Source of all values: a machine-learned model estimating the named method's output, not calculations or measurements. Some random noise has been added.

Method: estimated r2SCAN+rVV10; property: relaxed work of adhesion; structure: an overlayer of Sn(100) on TaC(001) (rock salt structure) with 3.7e14 atoms/cm² of O at the buried interface (remark: this method has passed no lab check, and failed one on pairs that react); value: about 1.0 J/m².
For the interfacial work of separation (both surfaces relaxed, impurity retained by the one that binds it more strongly) of TiN(001) deposited over 12.6 atoms/nm² of C on BaO-ended cubic perovskite-type BaTiO3(001) (remark: not checked against measurements), estimated r2SCAN yields 0.04 J/m2.
The work of separation obtained with estimated r2SCAN+rVV10 for Sr(001) on Zr-ended ZrB2(0001) (aluminium diboride structure) with Mg at a coverage of 2.00 ML between them (remark: this method has passed no lab check, and failed one on pairs that react) is 1.23 J/m2.
The short answer is that the estimated r2SCAN work of separation (relaxed separated slabs minus the joined interface, per unit area, with the impurity on its preferred side) for Sn(100) bonded to V-ended cubic perovskite-type SrVO3(001) with Cl at a dose of 4.1e14 cm^-2 in between (remark: not checked against measurements) is 0.3 J/m2.
With the estimated r2SCAN functional, the relaxed work of separation (impurity left on the energetically preferred surface) for Ag(001)/SnO2(110) (rutile structure) with O at an areal density of 12.8 nm^-2 between film and substrate (remark: not checked against measurements) works out to 0.9 J/m2.
According to estimated r2SCAN, the relaxed work of separation for Tl(0001) on antifluorite-type Na2O(111) with Mg at 0.56 monolayer coverage trapped beneath the film (remark: not checked against measurements) equals 0.9 J/m².
The predicted relaxed film-substrate work of separation for Mg(0001) in contact with W-ended W2B(001) (CuAl2 structure) across an interface containing 3.2 atoms of S per square nanometre (remark: this method has passed no lab check, and failed one on pairs that react), using estimated r2SCAN+rVV10, is 1.80 J/m2.
The work of separation (relaxed, with the impurity staying on whichever surface gives the lower energy) that estimated r2SCAN+rVV10 assigns to the AgMg(110)/Si-ended 312 MAX-type Ti3SiC2(0001) stack with an amount of H equivalent to 0.58 ML between the layers (remark: this method has passed no lab check, and failed one on pairs that react) is 1.2 J/m2.
Estimated r2SCAN+rVV10 predicts the work of adhesion (energy per area to part the interface into relaxed surfaces, leaving the impurity where the energy is lower) for the Nb(110)/TiAl-ended Ti3AlC(111) (antiperovskite structure) junction incorporating S at a coverage of 0.54 ML (remark: this method has passed no lab check, and failed one on pairs that react) to be 2.8 J/m2.
With the estimated r2SCAN functional, the work of separation (relaxed, with the impurity staying on whichever surface gives the lower energy) for the Ni(111)/rock salt-type ZrN(110) interface with an amount of F equivalent to 0.59 ML (remark: not checked against measurements) works out to 0.1 J/m².
The estimated r2SCAN+rVV10 number for the work of separation (relaxed separated slabs minus the joined interface, per unit area, with the impurity on its preferred side) of rhombohedral perovskite-type LaAlO3(11-20) covered first with a sheet density of 1.2e15 O atoms per cm² and then with Ir(001) (remark: this method failed a lab check: a work of adhesion's change between two substrates) is about 0.9 J/m2.
For the In(101)/BaWO4(001) (scheelite structure) stack with Si at a dose of 3.2e14 cm^-2 between the layers (remark: not checked against measurements), the estimated r2SCAN relaxed interfacial work of separation is 0.37 J/m2.
The estimated r2SCAN value of the interfacial work of separation (both surfaces relaxed, impurity retained by the one that binds it more strongly) for Ga(010) in contact with SiC(11-20) (4H structure) across an interface containing 1.2e15 P atoms per square centimetre (remark: not checked against measurements) is 0.44 J/m2.
Estimated relaxed work of separation for the Ga(010)/rutile-type MgF2(100) interface after the addition of 8.0 atoms/nm² of Cl (remark: not checked against measurements) (estimated r2SCAN): 0.10 J/m2.
Result for Pt3Sn(111) deposited over Cl impurities at 6.7e14 cm⁻² on Pd-ended delafossite-type PdCoO2(0001) (remark: not checked against measurements), estimated r2SCAN level, work of adhesion (energy per area to part the interface into relaxed surfaces, leaving the impurity where the energy is lower): about 0.4 J/m².
